Estimated by a model fitted to DFT

[ML-r²SCAN+rVV10] lead sulfide (100) [Fm-3m]/cuprous oxide (110) [Pn-3m] stack: work of separation (WoS) = 1.27 J m-2
[ML-r²SCAN+rVV10] P4/nmm PbClF(001) on Fm-3m K2SiF6(111): work of separation (WoS) = 0.19 J m-2
[ML-r²SCAN+rVV10] P2/c GdTaO4(010) on Pmn21 Cu2HgSiSe4(010): work of separation (WoS) = 0.28 J m-2
[ML-r²SCAN+rVV10] technetium(10-11) [P6₃/mmc]/Ag₃Sn(100) [Pmmn] stack: work of separation (WoS) = 3.21 J m-2
[ML-r²SCAN+rVV10] Sr₃Sn₂O₇(100) [Cmcm]/InGaN₂(100) [Pmc2₁] [wurtzite (11-20)] stack: work of separation (WoS) = 2.15 J m-2
[ML-r²SCAN+rVV10] strontium stannate (010) [Pnma]/alumina(100) [C2/m] stack: work of separation (WoS) = 2.21 J m-2
[ML-r²SCAN+rVV10] hafnium monosilicide (110) [Pnma]/NdCd(110) [Pm-3m] stack: work of separation (WoS) = 2.38 J m-2
[ML-r²SCAN+rVV10] CZTS(001) [I-4]/Ba₄As₂O(001) [I4/mmm] stack: work of separation (WoS) = 2.11 J m-2
[ML-r²SCAN+rVV10] Ti₅Te₄(110) [I4/m]/Ga₄GeO₈(001) [C2/m] stack (remark: this method failed a lab check: work of separation): work of separation (WoS) = 0.99 J m-2
[ML-r²SCAN+rVV10] V₃B₂(100) [P4/mbm]/Sm₂O₂Te(103) [I4/mmm] stack (remark: this method failed a lab check: work of separation): work of separation (WoS) = 2.29 J m-2
[ML-r²SCAN+rVV10] LuPd(110) [Pm-3m]/palladium diarsenide (110) [Pa-3] stack: work of separation (WoS) = 2.76 J m-2
[ML-r²SCAN+rVV10] P63/mmc Cd(0001) on Pm-3m ScRh3(111): work of separation (WoS) = 2.6 J m-2